# Approximate values from a learned model for known or invented materials (not simulated directly)

According to ML-r2SCAN+rVV10, amorphous Ge21Te49Se30 (remark: a learned potential made the glass) has a density of 4.98 g/cm³. At the ML-r2SCAN+rVV10 level, a-ZrO2–MgO–Y2O3–B2O3 (66.3 mol% ZrO2, 30.1 mol% MgO, 2.1 mol% Y2O3, 1.6 mol% B2O3) (remark: a learned potential made the glass) shows a density of 4.88 g/cm³. At the ML-r2SCAN meta-GGA level, a-Ba59B41 (at.%) (remark: a learned potential made the glass) shows a density of 4.29 g/cm³. According to ML-r2SCAN+rVV10, a-Si6P28Se16S50 (at.%) (remark: a learned potential made the glass) has a density of 2.54 g/cm³. According to ML-r2SCAN+rVV10, amorphous La51Bi39Ta10 oxide (remark: a learned potential made the glass) has a density of 7.27 g/cm³. According to ML-r2SCAN+rVV10, a-Ge25Te66Se9 (at.%) (remark: a learned potential made the glass) has a density of 5.28 g/cm³. According to ML-r2SCAN+rVV10, amorphous Ge9Se57Ti34 (remark: a learned potential made the glass) has a density of 4.49 g/cm³. According to ML-r2SCAN+rVV10, a-HfO2–Y2O3–Al2O3 (57.1 mol% HfO2, 27.1 mol% Y2O3, 15.7 mol% Al2O3) (remark: a learned potential made the glass) has a density of 6.71 g/cm³. According to ML-r2SCAN+rVV10, a-HfO2–TeO2–Ta2O5–WO3 (36.6 mol% HfO2, 33.1 mol% TeO2, 14.3 mol% Ta2O5, 16 mol% WO3) (remark: a learned potential made the glass) has a density of 6.99 g/cm³. At the ML-r2SCAN+rVV10 level, amorphous Al70Si14Hf10La6 oxynitride with 16% N (remark: a learned potential made the glass) shows a density of 4.13 g/cm³. According to ML-r2SCAN+rVV10, a-Ta2O5–La2O3–SiO2 (35.2 mol% Ta2O5, 24.8 mol% La2O3, 40 mol% SiO2) (remark: a learned potential made the glass) has a density of 6.21 g/cm³. According to ML-r2SCAN+rVV10, a-W0.83Y0.17O1.1N1.1 (remark: a learned potential made the glass) has a density of 7.68 g/cm³. At the ML-r2SCAN meta-GGA level, a-Al78N22 (at.%) (remark: a learned potential made the glass) shows a density of 2.87 g/cm³. According to ML-r2SCAN meta-GGA, W83Nb11Y6 amorphous alloy (at.%) (remark: a learned potential made the glass) has a density of 15.82 g/cm³. At the ML-r2SCAN+rVV10 level, a-Ta2O5–ZrO2 (37.9 mol% Ta2O5, 62.1 mol% ZrO2) (remark: a learned potential made the glass) shows a density of 6.88 g/cm³. According to ML-r2SCAN+rVV10, amorphous Zr44Mg25Hf17Au14 oxide (remark: a learned potential made the glass) has a density of 6.44 g/cm³. At the ML-r2SCAN+rVV10 level, a-W44Se20S36 (at.%) (remark: a learned potential made the glass) shows a density of 9.41 g/cm³. According to ML-r2SCAN+rVV10, amorphous Co60Si24Sc16 oxynitride with 55% N (remark: a learned potential made the glass) has a density of 4.51 g/cm³. According to ML-r2SCAN+rVV10, a-In2O3–BaO–ZnO (69.5 mol% In2O3, 16.9 mol% BaO, 13.6 mol% ZnO) (remark: a learned potential made the glass) has a density of 6.61 g/cm³. According to ML-r2SCAN meta-GGA, Fe43La19B38 amorphous alloy (at.%) (remark: a learned potential made the glass) has a density of 6.39 g/cm³. At the ML-r2SCAN+rVV10 level, a-SnO2-ZnO-In2O3 (molar ratio 87:9.3:3.6) (remark: a learned potential made the glass) shows a density of 6.55 g/cm³. According to ML-r2SCAN+rVV10, a-HfO2–WO3 (58 mol% HfO2, 42 mol% WO3) (remark: a learned potential made the glass) has a density of 7.33 g/cm³. According to ML-r2SCAN+rVV10, a-HfO2–La2O3–TiO2 (81.9 mol% HfO2, 6.4 mol% La2O3, 11.7 mol% TiO2) (remark: a learned potential made the glass) has a density of 8.51 g/cm³. At the ML-r2SCAN+rVV10 level, amorphous Al81Y15La4 oxide (remark: a learned potential made the glass) shows a density of 3.68 g/cm³. At the ML-r2SCAN+rVV10 level, amorphous Si46Fe44Zn10 oxide (remark: a learned potential made the glass) shows a density of 3.46 g/cm³. At the ML-r2SCAN+rVV10 level, a-Si37As16Se47 (at.%) (remark: a learned potential made the glass) shows a density of 3.43 g/cm³. According to ML-r2SCAN meta-GGA, Fe66Al9B25 amorphous alloy (at.%) (remark: a learned potential made the glass) has a density of 6.74 g/cm³. At the ML-r2SCAN+rVV10 level, a-Si0.73Mg0.27O1.26N0.31 (remark: a learned potential made the glass) shows a density of 2.67 g/cm³. According to ML-r2SCAN+rVV10, a-Ta2O5–SiO2–TiO2–Al2O3 (44.4 mol% Ta2O5, 32.6 mol% SiO2, 19.3 mol% TiO2, 3.7 mol% Al2O3) (remark: a learned potential made the glass) has a density of 5.80 g/cm³. According to ML-r2SCAN+rVV10, amorphous Si76B24 oxynitride with 43% N (remark: a learned potential made the glass) has a density of 2.46 g/cm³. At the ML-r2SCAN+rVV10 level, amorphous Zr44Ta35La21 oxide (remark: a learned potential made the glass) shows a density of 6.66 g/cm³. According to ML-r2SCAN+rVV10, a-Bi2O3–ZrO2–TiO2 (37.9 mol% Bi2O3, 46.9 mol% ZrO2, 15.2 mol% TiO2) (remark: a learned potential made the glass) has a density of 7.16 g/cm³.